Compound  Symmetry  System  Theory  Remark  Result
Zr4Ga4PRh  P2/c  -  ML-HSE06  -  estimated band gap 0.00 eV
non-crystalline Ga0.18Ge0.11As0.41Se0.3  -  -  ML-r²SCAN+D3  a learned potential made the glass  formation energy -0.19 eV/atom
HfO4Se  No. 62  -  ML-r2SCAN  -  electronic permittivity 3.68
Li2NaBO3  No. 14  -  ML-r²SCAN+D4  -  estimated band gap 5.13 eV
orthorhombic CsPbBr3(010) with a sulvanite-type Cu3VSe4(100) overlayer  -  -  ML-r²SCAN+rVV10 with HSE06 band edges  -  valence offset (film less substrate) 0.09 eV
Ba3SiTe5  No. 62  -  ML-HSE06  -  electronic permittivity 6.65
Ga2TeS3  No. 146  -  ML-r²SCAN and r²SCAN+rVV10  -  static dielectric constant 11.1
TaYSr3BaO10  No. 2  temperature: 300  ML-r2SCAN  -  mean lattice thermal conductivity with one isotope of each element at 300 K by the Boltzmann equation in r2SCAN 1.78 W/(m K)
In0.125Al0.875As0.0625P0.9375–In0.125Al0.125Ga0.75P heterointerface, strained to AlAs0.5P0.5 (001)  -  -  ML-HSE06 with spin–orbit coupling  this method failed a lab check  electron barrier from the first layer into the second 0.33 eV
AlCo7  No. 139  -  ML-PBEsol  -  resistivity at 300 K 9.1 μΩ cm
VIr/InGaAs2(110)  -  -  ML-r²SCAN with HSE06 band edges  this method failed a lab check  electron barrier -0.11 eV
Ag37Bi2  C2/m  (20-1) surface  ML-r2SCAN  -  surface energy 0.81 J/m²
Ni4CaSrI12  No. 162  temp. 300 K  ML-r2SCAN  -  isotopically pure lattice thermal conductivity 0.73 W/(m K)
In6Zn5Al4Sr3(131) slab  No. 65  -  ML-r2SCAN  -  work function 3.76 eV
monolayer SnSe2/TaS2 interface  -  -  ML-r²SCAN+rVV10  -  unrelaxed work of separation 0.25 J/m²
AlGaAg2Ca  No. 44  neutral Ca vacancy, μ_Ca at the Ca-rich limit  ML-r2SCAN  -  formation energy 2.97 eV
non-crystalline P0.37N0.21H0.42 (mass density 2.031 g cm⁻³)  -  -  ML-r2SCAN  a learned potential made the glass  static dielectric constant 7.47
Cu2CaO2  No. 164  N replacing O, optimal growth conditions for forming the defect  ML-r²SCAN with HSE06 band edges  further charges may be stable  formation energy with Fermi level in mid gap 3.51 eV
BaRb2F4(041) slab  No. 55  -  ML-r²SCAN+rVV10  -  surface energy 0.38 J/m²
K2LaAcO4  P2/m  (012) surface  ML-r2SCAN  -  ionization potential 3.46 eV
amorphous Y54Si46 oxide  -  -  ML-r²SCAN+rVV10  a learned potential made the glass  formation energy -3.48 eV/atom
HfOsSc2(111) slab  No. 225  -  ML-r2SCAN  -  work function 3.10 eV
interface between NiAl(110) and Ta2O5(111)  -  -  ML-r²SCAN+rVV10 with HSE06 band edges  -  electron barrier 0.85 eV
non-crystalline Al0.12As0.17Sb0.32Te0.07S0.32  -  -  ML-HSE06  a learned potential made the glass  estimated gap without tail states 1.73 eV